Machine-learning estimates for materials that may not exist (not simulated directly).

interface between MgCu2 and CdTe (110) by ML-r2SCAN with HSE06 band edges (remark: this method failed a lab check) → n-type Schottky barrier height 0.04 eV
hexagonal BaAgP (0001)/trigonal SiO2 (10-10) stack by ML-r2SCAN+rVV10 with HSE06 band edges → valence band offset ΔEv (positive if lower in SiO2) 5.17 eV
NaBiTe2 (space group R-3m), (10-14) surface, from the bulk band edges by ML-HSE06 → ionization potential (IP) 5.17 eV
AlGaAs (Al fraction 0.5625)–InAlAs (In fraction 0.0625) heterointerface, strained to Si0.28125Ge0.71875 (110) by ML-HSE06 + SOC (remark: this method failed a lab check) → conduction band offset ΔEc (positive if lower in Al0.5625Ga0.4375As) -0.24 eV
monoclinic HfSe3 (001)/tetragonal RbN3 (112) interface by ML-r2SCAN+rVV10 (remark: this method failed a lab check) → separation work 0.23 J m-2
orthorhombic GeS (001)/orthorhombic SiSe2 (100) interface by ML-r2SCAN+rVV10 (remark: this method failed a lab check) → separation work 0.17 J m-2
Ag2B2Te3Se (space group P-42m, #111) by ML-r2SCAN+rVV10 → electron effective mass 0.30 m0
Sc4CoIr2Sn (space group P63mc, #186) by ML-r2SCAN → Drude plasma frequency 2.41 eV